NbNi3 in contact with Si(111) was studied in ML-r²SCAN with HSE06 band edges (remark: this method failed a lab check), where its n-type Schottky barrier height equals 0.5 eV.
Within ML-r²SCAN with HSE06 band edges, LaSe in contact with 6H-SiC(0001) (remark: this method failed a lab check) is found to have an n-type Schottky barrier height of 0.7 eV.
Within ML-r²SCAN with HSE06 band edges, Nb3Au in contact with AlP(001) (remark: this method failed a lab check) is found to have an n-type Schottky barrier height of 0.6 eV.
NbGa3 in contact with ZnTe(110) was studied in ML-r²SCAN with HSE06 band edges (remark: this method failed a lab check), where its n-type Schottky barrier height equals 1.1 eV.
AuCu3 in contact with AlSb(110) was studied in ML-r²SCAN with HSE06 band edges (remark: this method failed a lab check), where its n-type Schottky barrier height equals 1.0 eV.
Within ML-r²SCAN with HSE06 band edges, PdSn in contact with AlN(0001) (remark: this method failed a lab check) is found to have an n-type Schottky barrier height of 2.6 eV.
YAg in contact with 6H-SiC(000-1) was studied in ML-r²SCAN with HSE06 band edges (remark: this method failed a lab check), where its n-type Schottky barrier height equals 1.8 eV.
Within ML-r²SCAN with HSE06 band edges, Bi in contact with GaN(0001) (remark: this method failed a lab check) is found to have an n-type Schottky barrier height of 0.7 eV.
Within ML-r²SCAN with HSE06 band edges, YH2 in contact with SiGe(001) (remark: this method failed a lab check) is found to have an n-type Schottky barrier height of 0.3 eV.
Within ML-r²SCAN with HSE06 band edges, TaRh3 on InGaAs2(110) (remark: this method failed a lab check) is found to have an n-type Schottky barrier height of 0.0 eV.
Within ML-r²SCAN with HSE06 band edges, TiAl3 on β-Ga2O3(100) (remark: this method failed a lab check) is found to have an n-type Schottky barrier height of 0.0 eV.
Within ML-r²SCAN with HSE06 band edges, Mg3La on CdZnTe2(110) (remark: this method failed a lab check) is found to have an n-type Schottky barrier height of 0.2 eV.
ZrOs2 in contact with ZnO(000-1) was studied in ML-r²SCAN with HSE06 band edges (remark: this method failed a lab check), where its n-type Schottky barrier height equals 0.2 eV.
Within ML-r²SCAN with HSE06 band edges, PtBi in contact with 3C-SiC(001) (remark: this method failed a lab check) is found to have an n-type Schottky barrier height of 0.8 eV.
CrB in contact with AlSb(001) was studied in ML-r²SCAN with HSE06 band edges (remark: this method failed a lab check), where its n-type Schottky barrier height equals 1.0 eV.
Within ML-r²SCAN with HSE06 band edges, VNi2Ga in contact with InAs(110) (remark: this method failed a lab check) is found to have an n-type Schottky barrier height of -0.6 eV.
Nb3Te in contact with 3C-SiC(001) was studied in ML-r²SCAN with HSE06 band edges (remark: this method failed a lab check), where its n-type Schottky barrier height equals 0.4 eV.
ZrGa in contact with Ge(111) was studied in ML-r²SCAN with HSE06 band edges (remark: this method failed a lab check), where its n-type Schottky barrier height equals 0.5 eV.
Y3Ge5 in contact with β-Ga2O3(001) was studied in ML-r²SCAN with HSE06 band edges (remark: this method failed a lab check), where its n-type Schottky barrier height equals 0.0 eV.
TaRu in contact with SiGe(110) was studied in ML-r²SCAN with HSE06 band edges (remark: this method failed a lab check), where its n-type Schottky barrier height equals 0.7 eV.
Within ML-r²SCAN with HSE06 band edges, HfGe in contact with InGaP2(001) (remark: this method failed a lab check) is found to have an n-type Schottky barrier height of 0.8 eV.
Within ML-r²SCAN with HSE06 band edges, LaZn4 on GaN(000-1) (remark: this method failed a lab check) is found to have an n-type Schottky barrier height of 1.2 eV.
TiGa3 in contact with diamond(111) was studied in ML-r²SCAN with HSE06 band edges (remark: this method failed a lab check), where its n-type Schottky barrier height equals 4.1 eV.
CuGa2 in contact with GaSb(001) was studied in ML-r²SCAN with HSE06 band edges (remark: this method failed a lab check), where its n-type Schottky barrier height equals 0.5 eV.
YH2 on Si(111), with segregated Mg was studied in ML-r²SCAN with HSE06 band edges (remark: this method failed a lab check), where its n-type Schottky barrier height equals 0.3 eV.
Zr2Si on AlN(0001) was studied in ML-r²SCAN with HSE06 band edges (remark: this method failed a lab check), where its n-type Schottky barrier height equals 2.5 eV.
Within ML-r²SCAN with HSE06 band edges, YGa2 in contact with 3C-SiC(001) (remark: this method failed a lab check) is found to have an n-type Schottky barrier height of 0.5 eV.
LaZn in contact with AlN(000-1) was studied in ML-r²SCAN with HSE06 band edges (remark: this method failed a lab check), where its n-type Schottky barrier height equals 2.7 eV.
PtBi2 in contact with β-Ga2O3(-201) was studied in ML-r²SCAN with HSE06 band edges (remark: this method failed a lab check), where its n-type Schottky barrier height equals 0.7 eV.
Within ML-r²SCAN with HSE06 band edges, Nb2AlC in contact with InAlAs2(001) (remark: this method failed a lab check) is found to have an n-type Schottky barrier height of 0.4 eV.
Within ML-r²SCAN with HSE06 band edges, NbPtSi in contact with InAlP2(001) (remark: this method failed a lab check) is found to have an n-type Schottky barrier height of 1.2 eV.
La2Sn5 in contact with BP(001) was studied in ML-r²SCAN with HSE06 band edges (remark: this method failed a lab check), where its n-type Schottky barrier height equals 1.0 eV.